Machine-learning estimates (not first-principles results)

compound, space group, system, method, remark, result
RaZrAl2W2N8, "Cmcm, no. 63", -, ML-r²SCAN, -, bulk elastic modulus 117 GPa
P2S3 (001) surface, "P-1, no. 2", -, ML-r2SCAN+rVV10, -, γ_surf 0.12 J/m²
K2ZnF4 (310) surface, "Fd-3m, no. 227", -, ML-r²SCAN, -, ionisation energy 6.20 eV
La2TiO5(001)/SmN(100) (Fm-3m) interface, -, -, ML-r2SCAN+rVV10 with HSE06 band edges, 4f levels left out, VBM of the film relative to the substrate -2.78 eV
"a-SiO2/(Ag,Tb)Ox/a-HfO2 (Ag:Tb = 50:50 in the interlayer)", -, -, ML-r²SCAN, a learned potential made the glass; this method failed a lab check; the HfO2 is largely crystalline, Vth change -0.836 V
crystalline Nb3Ru on amorphous Al2O3 with 4.5 O/nm² between them, -, -, ML-r²SCAN, a learned potential made the glass; this method failed a lab check, "Φm,eff 4.27 eV"
BaNiO2, "Cmcm, no. 63", barium-site neodymium, ML-DD-RSH-CAM, further charges may be stable; 4f levels left out, (+1/0) defect level above the top of the valence band 2.14 eV
HfSe3 (2L), -, -, ML-r2SCAN+rVV10, this method failed a lab check, ideal work of separation 0.339 J/m²
amorphous Si66Al25Y9 oxide, -, -, an ML model of a learned potential, -, dens. 2.55 g cm⁻³
RuO2/SiGe(110) Schottky junction, -, -, ML-r2SCAN with HSE06 band edges, this method failed a lab check, φBn 0.64 eV
amorphous Ge0.68Hf0.2Al0.12OxNy (N/(N+O) = 0.22), -, -, ML-r2SCAN+rVV10, a learned potential made the glass, Young's modulus 100 GPa
RuTa(PO4)3, "P1, no. 1", -, ML-r2SCAN and HSE06, -, static dielectric constant 9.7
"InAs1−xPx (x = 0.9375)–AlAs1−xSbx (x = 0.625) heterointerface, strained to InP (110)", -, -, ML-HSE06+SOC, this method failed a lab check, VBM of the first layer relative to the second layer -0.56 eV
SrSc2Fe3, "P4/mmm, no. 123", -, ML-r²SCAN, -, E_f 0.16 eV/atom
Hg2SnS4, "I-42m, no. 121", -, ML-r²SCAN, -, static dielectric constant 15.3
Rb6O(NbO4)Br, F-43m, -, ML-HSE06, -, predicted E_gap 3.50 eV